{"compound": "Hf3ZrN4", "space_group": "Pm-3m", "method": "ML-r²SCAN", "bulk elastic modulus [GPa]": 281}
{"compound": "PbZr0.25Ti0.75O3–BiGa0.5Y0.5O3 heterointerface, pseudomorphic on Y0.5Bi0.5ScO3(001)", "method": "an ML model of a dielectric-dependent hybrid + spin-orbit coupling", "remark": "this method failed a lab check", "conduction band offset (BiGa0.5Y0.5O3 relative to PbZr0.25Ti0.75O3) [eV]": 1.07}
{"compound": "monoclinic rubidium potassium thallium chloride RbK2Tl3Cl6", "space_group": "Cm, no. 8", "method": "ML-r²SCAN+rVV10", "electron band mass [mₑ]": 0.71}
{"compound": "orthorhombic YPO4 (yttrium phosphate)", "space_group": "Cmcm, no. 63", "method": "ML-r²SCAN", "average lattice thermal conductivity κL at 300 K without isotope scattering (Boltzmann transport equation, r2SCAN) [W m-1 K-1]": 8.3}